Machine-learning estimates for materials that may not exist:

With ML-r2SCAN+rVV10 with HSE06 band edges, we obtain for Ag(001) on top of rock salt-structured NaF(110) an n-SBH of 3.65 eV. Calculations on TiN(001) on B2O3(01−11) (trigonal boria structure) with ML-r2SCAN+rVV10 with HSE06 band edges yield an n-SBH of 1.88 eV. Calculations on Zr(0001) on top of bixbyite-structured Y2O3(110) with ML-r2SCAN+rVV10 with HSE06 band edges yield an n-SBH of 1.32 eV. Calculations on Pd(001) on Bi2O3(010) (bismite structure) with ML-r2SCAN+rVV10 with HSE06 band edges yield an n-SBH of 1.64 eV. With ML-r2SCAN+rVV10 with HSE06 band edges, we obtain for AgMg(110) on top of paratellurite-structured TeO2(101) an n-SBH of 1.31 eV. Calculations on Os(0001) on top of C(001) (diamond type) with ML-r2SCAN+rVV10 with HSE06 band edges yield an n-SBH of 4.48 eV. With ML-r2SCAN+rVV10 with HSE06 band edges, we obtain for Pt(001) on Bi2O3(−101) (bismite structure) an n-SBH of 1.93 eV. With ML-r2SCAN+rVV10 with HSE06 band edges, we obtain for CuZn(110) on top of ZrO2(−111) (baddeleyite type) an n-SBH of 1.48 eV. With ML-r2SCAN+rVV10 with HSE06 band edges, we obtain for Al(111) on LaPO4(001) (monazite structure) an n-SBH of 2.48 eV. With ML-r2SCAN+rVV10 with HSE06 band edges, we obtain for Cu(111) on top of orthorhombic perovskite-structured LaInO3(100) an n-SBH of 1.58 eV. Calculations on Rh(111) on Ga2O3(01−12) (corundum structure) with ML-r2SCAN+rVV10 with HSE06 band edges yield an n-SBH of 1.68 eV. Calculations on Cu3Au(111) on Al2O3(01−12) (corundum structure) with ML-r2SCAN+rVV10 with HSE06 band edges yield an n-SBH of 4.24 eV. Calculations on Pb(111) on top of rutile-structured ZnF2(110) with ML-r2SCAN+rVV10 with HSE06 band edges yield an n-SBH of 0.63 eV. With ML-r2SCAN+rVV10 with HSE06 band edges, we obtain for Tl(0001) on top of In2O3(110) (bixbyite type) an n-SBH of -0.12 eV. Calculations on Ni(001) on top of SiC(11−20) (4H type) with ML-r2SCAN+rVV10 with HSE06 band edges yield an n-SBH of 1.63 eV. Calculations on Ba(110) on Nb2O5(110) (B-type pentoxide structure) with ML-r2SCAN+rVV10 with HSE06 band edges yield an n-SBH of 0.25 eV. Calculations on Rh(111) on top of Si-ended X1 oxyorthosilicate-structured La2SiO5(010) with ML-r2SCAN+rVV10 with HSE06 band edges yield an n-SBH of 2.69 eV. With ML-r2SCAN+rVV10 with HSE06 band edges, we obtain for Re(0001) on NaCl(001) (rock salt structure) an n-SBH of 2.85 eV. With ML-r2SCAN+rVV10 with HSE06 band edges, we obtain for Ag(111) on CuAlO2(01−12) (delafossite structure) an n-SBH of 1.54 eV. With ML-r2SCAN+rVV10 with HSE06 band edges, we obtain for Ca(111) on LiNbO3(11−20) (lithium niobate structure) an n-SBH of 0.47 eV. Calculations on Os(0001) on top of B-type pentoxide-structured Nb2O5(111) with ML-r2SCAN+rVV10 with HSE06 band edges yield an n-SBH of 0.76 eV. With ML-r2SCAN+rVV10 with HSE06 band edges, we obtain for Cu3Au(111) on Al2SiO5(001) (andalusite structure) an n-SBH of 3.76 eV. With ML-r2SCAN+rVV10 with HSE06 band edges, we obtain for W(110) on SnO2(110) (rutile structure) an n-SBH of -0.35 eV. With ML-r2SCAN+rVV10 with HSE06 band edges, we obtain for TiN(001) on top of HfO2(111) (baddeleyite type) an n-SBH of 1.05 eV. Calculations on Pd(111) on top of Ca-ended orthorhombic perovskite-structured CaTiO3(010) with ML-r2SCAN+rVV10 with HSE06 band edges yield an n-SBH of 1.73 eV. Calculations on TiAl(101) on top of ilmenite-structured MgTiO3(10−14) with ML-r2SCAN+rVV10 with HSE06 band edges yield an n-SBH of 0.79 eV. With ML-r2SCAN+rVV10 with HSE06 band edges, we obtain for Re(0001) on top of fluorite-structured SrF2(111) an n-SBH of 3.38 eV. Calculations on Na(110) on top of rhombohedral trifluoride-structured AlF3(11−20) with ML-r2SCAN+rVV10 with HSE06 band edges yield an n-SBH of 1.48 eV. With ML-r2SCAN+rVV10 with HSE06 band edges, we obtain for Mg(0001) on CaO(001) (rock salt structure) an n-SBH of 1.89 eV. With ML-r2SCAN+rVV10 with HSE06 band edges, we obtain for Cr(110) on top of Hf-ended orthorhombic perovskite-structured SrHfO3(101) an n-SBH of 2.03 eV. With ML-r2SCAN+rVV10 with HSE06 band edges, we obtain for Cu3Au(111) on Sc2O3(110) (bixbyite structure) an n-SBH of 2.53 eV. With ML-r2SCAN+rVV10 with HSE06 band edges, we obtain for NiAl(110) on top of γ-LiAlO2-structured LiAlO2(100) an n-SBH of 2.51 eV.